At the ML-r²SCAN+rVV10 level, monoclinic AlNbO4(001) covered by hexagonal TaSi2(10-10) (remark: this method failed a lab check) shows a work of separation of 1.35 J/m^2.
At the ML-DFT-r2SCAN level, Ba4Hf3SnO12 [I4mm, tetragonal] shows a m_h* of 2.22 m_e.
According to ML-DFT-r2SCAN, ZrNi2Ge2 [I4/mmm, tetragonal] has an incompressibility of 160 GPa.
At the ML-r²SCAN+rVV10 level, single-layer ZrS2 on a Re(0001) electrode shows an unrelaxed interfacial cleavage energy of 1.76 J/m^2.
At the ML model of the study of a defect (r²SCAN, against HSE06's band edges, with one trapped carrier's self-interaction removed) level, antimony replacing tellurium in MgBeTe2 [I-42d, tetragonal] (remark: further charges may be stable) shows a defect formation energy for a midgap Fermi level, minimized over the allowed atomic chemical potentials of 0.85 eV.
At the ML-DFT-r2SCAN level, the (0001) surface of Ba6Tl14Ge9F43 [R-3m] shows a WF of 3.58 eV.
According to ML-DFT-r2SCAN, SrU2S5 [P2_1/c, monoclinic] has an electronic dielectric constant of 8.7.
At the ML-G0W0 with spin-orbit coupling level, Sr8Nb7RhO24(O2)4 [P1, triclinic] shows a predicted band gap E_g of 2.89 eV.
At the ML-r²SCAN+rVV10 level, amorphous Se-B-As (36 at.% B and 22 at.% As, balance Se) (remark: a learned potential made the glass) shows a mass density of 4.02 g cm⁻³.
At the ML-DFT-r2SCAN level, MgGaAlF6 [P312] shows a m_h* of 1.74 m_e.
According to ML-DFT-PBEsol, MgRuAs [P4/nmm, tetragonal] has an incompressibility of 116 GPa.
At the ML-DFT-r2SCAN level, the (001) surface of SrGd2Al2S7 [I4/mmm] shows an ionization potential of 5.45 eV.
At the ML-PBEsol+U level, LaCu3Ga4O12 [Im-3, cubic] shows an electronic dielectric constant of 8.4.
At the ML-DFT-HSE06 level, N on P's site in AsP5 [Cm] (remark: further charges may be stable) shows a charge-state transition level (0/−1) referenced to the VBM of 0.66 eV.
At the ML-DFT-r2SCAN level, the (02-21) surface of Ti2Mn12Zn13Au6 [R-3m] shows an E_surf of 1.36 J/m^2.
At the ML-r²SCAN+rVV10 level, Cu4SbI4BrO [P-1, triclinic] (T/K = 300) shows a κ_lat without phonon-isotope scattering of 0.50 W/m·K.
According to an ML model of a learned potential, amorphous Si74Sr26 oxide has a mass density of 2.86 g cm⁻³.
According to ML-DFT-HSE06, C2H3Cl3 [Pnma, orthorhombic] has a predicted band gap E_g of 6.33 eV.
According to ML-DFT-r2SCAN, Be4GeSiSe4 [R3m, rhombohedral] has an E_f of -0.62 eV atom⁻¹.
At the ML-DFT-HSE06 level, an antimony monovacancy in Ti3Ni4Sb4 [I-42m, tetragonal] (remark: further charges may be stable) shows a charge-state transition level (+1/0) referenced to the VBM of 0.45 eV.
At the ML-r²SCAN+rVV10 with HSE06 band edges level, NiAl(110) on Ca-ended CaZrO3(010) (orthorhombic perovskite structure) shows a Schottky barrier height for electrons of 1.55 eV.
At the ML-DFT-r2SCAN level, SiB2O5 [Pbam, orthorhombic] shows a static ε_r of 7.1.
At the ML-r²SCAN+rVV10 level, trigonal TiSe2(0001) covered by tetragonal TiAl(101) (remark: this method failed a lab check) shows a work of separation of 1.51 J/m^2.
According to ML-r²SCAN+rVV10 with HSE06 band edges, B2 ErMg(100)/cubic CsAu(110) (remark: this method failed a lab check; 4f levels left out) has a Schottky barrier height for electrons of -0.16 eV.